La3Sc8Cu5Bi4P3 in R-3 by ML-r²SCAN+rVV10 -> elastic constant (C44) 47.0 GPa
CaSrZnAs2 in Cmc2_1 by ML-r²SCAN+rVV10 and r²SCAN -> strongest infrared line 187 cm-1